Surrogate-model predictions for possibly hypothetical materials:

Calculations on amorphous La77Ta17Si6 oxide with ML-r²SCAN (remark: a learned potential made the glass) yield a predicted electronic band gap taking tail states into account of 4.0 eV.
With ML-r2SCAN+D3, we obtain for amorphous germanium-antimony-sulfur (21 at.% Ge, 9 at.% Sb and 70 at.% S) (remark: a learned potential made the glass) a predicted band gap (tail states excluded) of 2.3 eV.
Calculations on amorphous Ga23Si14Se40Te23 with ML-HSE (remark: a learned potential made the glass) yield a predicted band gap (tail states excluded) of 2.1 eV.
Calculations on amorphous gallium-silicon-tellurium-selenium (39 at.% Ga, 12 at.% Si, 25 at.% Te and 24 at.% Se) with ML-r2SCAN+D3 (remark: a learned potential made the glass) yield a predicted band gap (tail states excluded) of 1.7 eV.
Calculations on amorphous Si$_{20.4}$Al$_{11.2}$La$_{6.9}$O$_{48.6}$N$_{12.9}$ with ML-r²SCAN (remark: a learned potential made the glass) yield a predicted electronic band gap taking tail states into account of 3.4 eV.
With ML-HSE, we obtain for amorphous Ga6As5Se81S8 (remark: a learned potential made the glass) a predicted band gap (tail states excluded) of 2.1 eV.
With ML-HSE, we obtain for amorphous Te$_{25.7}$Ti$_{11}$O$_{43}$N$_{20.3}$ (remark: a learned potential made the glass) a predicted electronic band gap taking tail states into account of 2.6 eV.
Calculations on amorphous Al$_{24.8}$Si$_{9.4}$Ti$_{6.5}$O$_{39.7}$N$_{19.6}$ with ML-r²SCAN (remark: a learned potential made the glass) yield a predicted electronic band gap taking tail states into account of 2.2 eV.
With ML-r2SCAN+D3, we obtain for amorphous As35Sb20S15Se21Te9 (remark: a learned potential made the glass) a predicted band gap (tail states excluded) of 1.4 eV.
Calculations on amorphous silicon-tellurium (57 at.% Si and 43 at.% Te) with ML-r2SCAN+D3 (remark: a learned potential made the glass) yield a predicted band gap (tail states excluded) of 1.3 eV.
With ML-r2SCAN+D3, we obtain for amorphous silicon-arsenic-selenium-sulfur (8 at.% Si, 59 at.% As, 13 at.% Se and 20 at.% S) (remark: a learned potential made the glass) a predicted band gap (tail states excluded) of 1.6 eV.
Calculations on amorphous Si$_{22.8}$Sr$_{10.1}$Y$_{4.5}$O$_{62.5}$ with ML-HSE (remark: a learned potential made the glass) yield a predicted electronic band gap taking tail states into account of 5.5 eV.
Calculations on amorphous silicon-antimony-tellurium-sulfur (5 at.% Si, 41 at.% Sb, 49 at.% Te and 5 at.% S) with ML-HSE (remark: a learned potential made the glass) yield a predicted band gap (tail states excluded) of 1.3 eV.
Calculations on amorphous Al64Si30Y6 oxide with ML-r²SCAN (remark: a learned potential made the glass) yield a predicted electronic band gap taking tail states into account of 4.4 eV.
Calculations on amorphous silicon-arsenic-tellurium (7 at.% Si, 18 at.% As and 75 at.% Te) with ML-HSE (remark: a learned potential made the glass) yield a predicted band gap (tail states excluded) of 1.3 eV.
Calculations on amorphous germanium-silicon-sulfur (17 at.% Ge, 5 at.% Si and 78 at.% S) with ML-r2SCAN+D3 (remark: a learned potential made the glass) yield a predicted band gap (tail states excluded) of 2.5 eV.
Calculations on amorphous Si$_{32.5}$Y$_{1.7}$O$_{62.5}$N$_{3.3}$ with ML-HSE (remark: a learned potential made the glass) yield a predicted electronic band gap taking tail states into account of 5.4 eV.
Calculations on amorphous Si52Al48 oxynitride with 20% N with ML-HSE (remark: a learned potential made the glass) yield a predicted electronic band gap taking tail states into account of 4.7 eV.
Calculations on amorphous germanium-antimony-sulfur (36 at.% Ge, 24 at.% Sb and 40 at.% S) with ML-HSE (remark: a learned potential made the glass) yield a predicted band gap (tail states excluded) of 1.6 eV.
Calculations on amorphous Mg$_{25.2}$Si$_{12.6}$Y$_{8.9}$O$_{32.5}$N$_{20.8}$ with ML-r²SCAN (remark: a learned potential made the glass) yield a predicted electronic band gap taking tail states into account of 2.8 eV.
Calculations on amorphous Si73Al20Sr7 oxynitride with 35% N with ML-HSE (remark: a learned potential made the glass) yield a predicted electronic band gap taking tail states into account of 4.6 eV.
Calculations on amorphous Si$_{21.1}$Al$_{16.7}$Ta$_{2}$O$_{36.1}$N$_{24.1}$ with ML-r²SCAN (remark: a learned potential made the glass) yield a predicted electronic band gap taking tail states into account of 3.1 eV.
With ML-HSE, we obtain for amorphous Ta47Si29Mg24 oxynitride with 40% N (remark: a learned potential made the glass) a predicted electronic band gap taking tail states into account of 3.4 eV.
Calculations on amorphous Si$_{30}$Y$_{6.75}$Al$_{0.75}$O$_{45}$N$_{17.5}$ with ML-HSE (remark: a learned potential made the glass) yield a predicted electronic band gap taking tail states into account of 4.7 eV.
With ML-HSE, we obtain for amorphous Ti$_{19.9}$Sr$_{14.9}$Si$_{3.4}$O$_{61.7}$ (remark: a learned potential made the glass) a predicted electronic band gap taking tail states into account of 4.5 eV.
Calculations on amorphous Mg$_{24.5}$Si$_{13.1}$La$_{3}$Sc$_{1.7}$O$_{57.7}$ with ML-HSE (remark: a learned potential made the glass) yield a predicted electronic band gap taking tail states into account of 5.3 eV.
Calculations on amorphous germanium-silicon-tellurium-selenium (26 at.% Ge, 9 at.% Si, 30 at.% Te and 35 at.% Se) with ML-r2SCAN+D3 (remark: a learned potential made the glass) yield a predicted band gap (tail states excluded) of 1.3 eV.
Calculations on amorphous La$_{23.9}$Ti$_{9.3}$Si$_{4.1}$O$_{62.7}$ with ML-HSE (remark: a learned potential made the glass) yield a predicted electronic band gap taking tail states into account of 4.8 eV.
Calculations on amorphous Si$_{24.1}$Mg$_{10.6}$Ta$_{1.8}$O$_{63.4}$ with ML-r²SCAN (remark: a learned potential made the glass) yield a predicted electronic band gap taking tail states into account of 4.2 eV.
With ML-HSE, we obtain for amorphous Ge50As16S27Se7 (remark: a learned potential made the glass) a predicted band gap (tail states excluded) of 1.7 eV.
Calculations on amorphous La52Ta48 oxynitride with 22% N with ML-HSE (remark: a learned potential made the glass) yield a predicted electronic band gap taking tail states into account of 3.9 eV.
Calculations on amorphous Si93La7 oxynitride with 20% N with ML-r²SCAN (remark: a learned potential made the glass) yield a predicted electronic band gap taking tail states into account of 3.6 eV.